Machine-learning estimates for possibly hypothetical materials (not calculations).

[ML-r²SCAN+rVV10] melt-quenched amorphous Hf₃₀.₄Sn₄.₆Si₃.₅O₃₀.₈N₃₀.₈ (remark: a learned potential made the glass): ΔEf = -2.44 eV atom⁻¹
[ML-r²SCAN+rVV10] melt-quenched amorphous Si-Mg-Ti-O (cation ratio Si:Mg:Ti = 47:33:20) (remark: a learned potential made the glass): ΔEf = -3.04 eV atom⁻¹
[ML-r²SCAN+rVV10] amorphous Al86Zr14 oxide (remark: a learned potential made the glass): ΔEf = -3.29 eV atom⁻¹
[ML-r²SCAN+rVV10] melt-quenched amorphous Y-Ca-O (cation ratio Y:Ca = 84:16) (remark: a learned potential made the glass): ΔEf = -3.67 eV atom⁻¹
[ML-r²SCAN+rVV10] melt-quenched amorphous Al-Sr-O (cation ratio Al:Sr = 75:25) (remark: a learned potential made the glass): ΔEf = -3.26 eV atom⁻¹
[ML-r²SCAN+rVV10] amorphous Si91Y9 oxynitride with 9% N (remark: a learned potential made the glass): ΔEf = -2.83 eV atom⁻¹
[ML-r2SCAN meta-GGA] a-Ti-B-Zr (18 at.% B and 6 at.% Zr, balance Ti) (remark: a learned potential made the glass): ΔEf = -0.10 eV atom⁻¹
[ML-r²SCAN+rVV10] melt-quenched amorphous Te-Si-Ge (21 at.% Si and 8 at.% Ge, balance Te) (remark: a learned potential made the glass): ΔEf = 0.05 eV atom⁻¹
[ML-r²SCAN+rVV10] amorphous Si19Ge30Pb51 (remark: a learned potential made the glass): ΔEf = 0.14 eV atom⁻¹
[ML-r2SCAN meta-GGA] amorphous Ti49W30Zr21 (remark: a learned potential made the glass): ΔEf = 0.20 eV atom⁻¹
[ML-r²SCAN+rVV10] melt-quenched amorphous Se-S-La (26 at.% S and 11 at.% La, balance Se) (remark: a learned potential made the glass): ΔEf = -0.26 eV atom⁻¹
[ML-r²SCAN+rVV10] melt-quenched amorphous Hf-Nb-Zr-O (cation ratio Hf:Nb:Zr = 45:35:20) (remark: a learned potential made the glass): ΔEf = -3.38 eV atom⁻¹
[ML-r²SCAN+rVV10] melt-quenched amorphous Bi-Pb-O (cation ratio Bi:Pb = 52:48) (remark: a learned potential made the glass): ΔEf = -1.22 eV atom⁻¹
[ML-r²SCAN+rVV10] melt-quenched amorphous P-Zr-O (cation ratio P:Zr = 74:26) (remark: a learned potential made the glass): ΔEf = -2.69 eV atom⁻¹
[ML-r²SCAN+rVV10] melt-quenched amorphous Sn-Ge-Se (37 at.% Ge and 22 at.% Se, balance Sn) (remark: a learned potential made the glass): ΔEf = 0.01 eV atom⁻¹
[ML-r²SCAN+rVV10] melt-quenched amorphous Mg₃₃.₂Si₇.₉Zr₅.₆O₃₉.₄N₁₃.₉ (remark: a learned potential made the glass): ΔEf = -2.51 eV atom⁻¹
[ML-r²SCAN+rVV10] melt-quenched amorphous In-Sn-Hf-O (cation ratio In:Sn:Hf = 72:20:8) (remark: a learned potential made the glass): ΔEf = -1.95 eV atom⁻¹
[ML-r²SCAN+rVV10] amorphous Ge50As22Zr28 (remark: a learned potential made the glass): ΔEf = -0.33 eV atom⁻¹
[ML-r²SCAN+rVV10] melt-quenched amorphous In-Mg-Ga-W-O (cation ratio In:Mg:Ga:W = 73:15:7:5) (remark: a learned potential made the glass): ΔEf = -1.97 eV atom⁻¹
[ML-r²SCAN+rVV10] melt-quenched amorphous Ta-Nb-Zn-O (cation ratio Ta:Nb:Zn = 68:22:10) (remark: a learned potential made the glass): ΔEf = -2.91 eV atom⁻¹
[ML-r²SCAN+rVV10] melt-quenched amorphous B₄₅.₂O₂₉.₁N₂₅.₈ (remark: a learned potential made the glass): ΔEf = -1.70 eV atom⁻¹
[ML-r²SCAN+rVV10] melt-quenched amorphous Sr-Hf-Zr-O (cation ratio Sr:Hf:Zr = 55:25:20) (remark: a learned potential made the glass): ΔEf = -3.46 eV atom⁻¹
[ML-r²SCAN+rVV10] melt-quenched amorphous As-Te-Se (34 at.% Te and 9 at.% Se, balance As) (remark: a learned potential made the glass): ΔEf = 0.11 eV atom⁻¹
[ML-r²SCAN+rVV10] amorphous Ge58Se28Si14 (remark: a learned potential made the glass): ΔEf = -0.01 eV atom⁻¹
[ML-r²SCAN+rVV10] amorphous Ge44B34Se22 (remark: a learned potential made the glass): ΔEf = 0.05 eV atom⁻¹
[ML-r²SCAN+rVV10] melt-quenched amorphous Si-Zr-B-Ca-O (cation ratio Si:Zr:B:Ca = 84:10:3:3) (remark: a learned potential made the glass): ΔEf = -3.03 eV atom⁻¹
[ML-r²SCAN+rVV10] melt-quenched amorphous Al-Si-Ca-O (cation ratio Al:Si:Ca = 46:42:12) (remark: a learned potential made the glass): ΔEf = -3.13 eV atom⁻¹
[ML-r²SCAN+rVV10] melt-quenched amorphous La-P-Ti-O (cation ratio La:P:Ti = 62:25:13) (remark: a learned potential made the glass): ΔEf = -3.46 eV atom⁻¹
[ML-r²SCAN+rVV10] melt-quenched amorphous In-Al-Sn-O (cation ratio In:Al:Sn = 43:35:22) (remark: a learned potential made the glass): ΔEf = -2.24 eV atom⁻¹
[ML-r²SCAN+rVV10] amorphous W75Co25 at 3.112 g/cm³ (remark: a learned potential made the glass): ΔEf = 0.57 eV atom⁻¹
[ML-r2SCAN meta-GGA] melt-quenched amorphous W-N-Zr (27 at.% N and 4 at.% Zr, balance W) (remark: a learned potential made the glass): ΔEf = 0.06 eV atom⁻¹
[ML-r2SCAN meta-GGA] melt-quenched amorphous N-B-Te (19 at.% B and 17 at.% Te, balance N) (remark: a learned potential made the glass): ΔEf = -0.35 eV atom⁻¹